CsHgRuO6 in P312
functional: ML-r2SCAN shifted to the HSE06 gap
Δn at 589 nm: 0.89

RbZnPO4 (rubidium zinc phosphate) in P21
functional: ML-r2SCAN shifted to the HSE06 gap
Δn at 589 nm: 0.0082

CsInSe2 in C2/c
functional: ML-r2SCAN+rVV10 shifted to the HSE06 gap
Δn at 589 nm: 0.098

TlBiF4 in P21/m
functional: ML-r2SCAN shifted to the HSE06 gap+SOC
Δn at 589 nm: 0.055

CeGeO3 in R-3
functional: ML-r2SCAN shifted to the HSE06 gap
Δn at 589 nm: 0.178

NaMnAlS3 in P21/m
functional: ML-r2SCAN+rVV10 shifted to the HSE06 gap
Δn at 589 nm: 0.122

Na2UO2S2 in C2/m
functional: ML-r2SCAN shifted to the HSE06 gap
Δn at 589 nm: 0.76

KBaInCl6 in P-31c
functional: ML-r2SCAN+U+rVV10 shifted to the HSE06 gap
Δn at 589 nm: 0.0127

Si24K38Cu4I6N4O4 in P-1
functional: ML-r2SCAN+rVV10 shifted to the HSE06 gap
Δn at 589 nm: 0.43

Cs3SbSe6 in I41/amd
functional: ML-r2SCAN+rVV10 shifted to the HSE06 gap
Δn at 589 nm: 0.44

PSbSe2S in R3m
functional: ML-r2SCAN+rVV10 shifted to the HSE06 gap
Δn at 589 nm: 1.13

VGaPO6 in C2/m
functional: ML-r2SCAN+U shifted to the HSE06 gap
Δn at 589 nm: 0.164

MgZnBe2Se3S in Pm
functional: ML-r2SCAN+rVV10 shifted to the HSE06 gap
Δn at 589 nm: 0.034

Sn2GeO4 in Cc
functional: ML-r2SCAN+rVV10 shifted to the HSE06 gap
Δn at 589 nm: 0.131

NiZn2SeO6 in C2/c
functional: ML-r2SCAN shifted to the HSE06 gap
Δn at 589 nm: 0.055

Li2CrNb2O8 in C2/c
functional: ML-r2SCAN+U shifted to the HSE06 gap
Δn at 589 nm: 0.25

CsLaIrO4 in P-421m
functional: ML-r2SCAN shifted to the HSE06 gap
Δn at 589 nm: 0.74

BiSI in Pnma
functional: ML-r2SCAN shifted to the HSE06 gap+SOC
Δn at 589 nm: 0.70

LaS2F in C2/m
functional: ML-r2SCAN shifted to the HSE06 gap
Δn at 589 nm: 0.29

Rb2Te2 in P-6c2
functional: ML-r2SCAN shifted to the HSE06 gap
Δn at 589 nm: 0.98

CuCrAs2S6 in C2/c
functional: ML-r2SCAN+rVV10 shifted to the HSE06 gap
Δn at 589 nm: 0.66

Cd2ZnNiO6 in P1
functional: ML-r2SCAN shifted to the HSE06 gap
Δn at 589 nm: 0.81

C18H14ClNS3 in P21
functional: ML-r2SCAN+rVV10 shifted to the HSE06 gap
Δn at 589 nm: 0.36

NaCuPuSe3 in Cmcm
functional: ML-r2SCAN+rVV10 shifted to the HSE06 gap
Δn at 589 nm: 0.69

Tl2RuCl2F4 in P-1
functional: ML-r2SCAN shifted to the HSE06 gap
Δn at 589 nm: 0.26

C3H5N3O4Se in P-1
functional: ML-r2SCAN+rVV10 shifted to the HSE06 gap
Δn at 589 nm: 0.29

Zn2O(OH)2 in Cmcm
functional: ML-r2SCAN+rVV10 shifted to the HSE06 gap
Δn at 589 nm: 0.041

BaCa2Zr2O7 in I4/mmm
functional: ML-r2SCAN shifted to the HSE06 gap
Δn at 589 nm: 0.0205

C11H16As4O in P-1
functional: ML-r2SCAN+rVV10 shifted to the HSE06 gap
Δn at 589 nm: 0.185

MgHg2Te2S in Cmc21
functional: ML-r2SCAN+rVV10 shifted to the HSE06 gap
Δn at 589 nm: 0.106

MnPb2O5 in Pbcn
functional: ML-r2SCAN+U shifted to the HSE06 gap
Δn at 589 nm: 0.249

AgPb(BF4)F2 in P1
functional: ML-r2SCAN+rVV10 shifted to the HSE06 gap
Δn at 589 nm: 0.037